ML-HSE06+SOC gives an In0.875Ga0.125As/Al0.75Ga0.25As0.25Sb0.75 heterostructure on GaSb(001) an estimated second layer's gap of 1.31 eV. ML-HSE06+SOC predicts that Ge/In0.8125Al0.1875As0.5625Sb0.4375 on GaSb(110) has an estimated second layer's gap of 0.434 eV. ML-HSE06+SOC gives InAs0.625P0.375/Zn0.3125Cd0.625Mg0.0625S0.6875Se0.3125 on GaAs(110) an estimated second layer's gap of 2.15 eV. ML-HSE06+SOC predicts that an In0.75Ga0.25As/In0.8125Al0.1875As0.75Sb0.25 heterostructure on AlSb(001) has an estimated second layer's gap of 0.343 eV. ML-HSE06+SOC gives a Cd0.25Zn0.75O/In0.375Ga0.625N heterostructure on GaN(10−10) an estimated second layer's gap of 1.74 eV. ML-HSE06+SOC gives an Al0.8125Ga0.1875As/AlAs0.75P0.25 heterostructure on Si(001) an estimated second layer's gap of 1.63 eV. ML-HSE06+SOC predicts that an Al0.9375Ga0.0625As/Al0.6875Ga0.3125As0.5625Sb0.4375 heterostructure on InP(001) has an estimated second layer's gap of 1.55 eV. ML-HSE06+SOC gives Mg0.125Zn0.875O/Cd0.25Zn0.75O on ZnO(0001) an estimated second layer's gap of 1.81 eV. ML-HSE06+SOC predicts that an Al0.8125Ga0.1875Sb/Al0.5625Ga0.4375As0.0625Sb0.9375 heterostructure on InP(001) has an estimated second layer's gap of 1.03 eV. ML-HSE06+SOC gives a Zn0.125Cd0.875Se/CdS0.5625Se0.4375 heterostructure on InAs0.3125P0.6875(110) an estimated second layer's gap of 1.73 eV. ML-HSE06+SOC predicts that a GaP0.5625Sb0.4375/AlAs heterostructure on In0.5Al0.5P(001) has an estimated second layer's gap of 1.98 eV. ML-HSE06+SOC predicts that an In0.5Ga0.5P/ZnS0.25Se0.625Te0.125 heterostructure on AlAs(110) has an estimated second layer's gap of 2.16 eV. ML-HSE06+SOC predicts that an AlSb/In0.9375Ga0.0625As0.5P0.5 heterostructure on GaSb(110) has an estimated second layer's gap of 0.475 eV. ML-HSE06+SOC gives a GaSb/In0.8125Al0.1875As0.25P0.75 heterostructure on InP(001) an estimated second layer's gap of 1.46 eV. ML-HSE06+SOC gives In0.125Al0.375Ga0.5N/Al0.3125Ga0.6875N on Mg0.0625Zn0.9375O(0001) an estimated second layer's gap of 3.51 eV. ML-HSE06+SOC predicts that a GaAs0.3125P0.6875/In0.25Al0.75As0.1875Sb0.8125 heterostructure on GaAs(001) has an estimated second layer's gap of 0.72 eV. ML-HSE06+SOC predicts that Hg0.125Zn0.875Se0.3125Te0.6875/In0.5Al0.5As0.6875Sb0.3125 on InP(110) has an estimated second layer's gap of 1.09 eV. ML-HSE06+SOC gives an In0.1875Al0.8125As0.625Sb0.375/In0.0625Al0.625Ga0.3125As heterostructure on Zn0.5Cd0.5Se(001) an estimated second layer's gap of 1.64 eV. ML-HSE06+SOC predicts that ZnTe/Hg0.625Cd0.375S0.8125Te0.1875 on InP(001) has an estimated second layer's gap of 0.608 eV. ML-HSE06+SOC predicts that a Cd0.125Mg0.875S/In0.1875Al0.75Ga0.0625As0.9375Sb0.0625 heterostructure on GaAs(001) has an estimated second layer's gap of 1.69 eV. ML-HSE06+SOC gives a Zn0.3125Cd0.6875S/Ge heterostructure on In0.8125Ga0.1875P(001) an estimated second layer's gap of 0.485 eV. ML-HSE06+SOC gives a GaAs/GaP heterostructure on GaP(001) an estimated second layer's gap of 2.21 eV. ML-HSE06+SOC predicts that a Cd0.75Mg0.25S0.875Se0.125/In0.8125Al0.0625Ga0.125P heterostructure on GaAs0.375Sb0.625(001) has an estimated second layer's gap of 1.37 eV. ML-HSE06+SOC gives a GaSb/In0.0625Al0.9375Sb heterostructure on Ge(110) an estimated second layer's gap of 0.569 eV.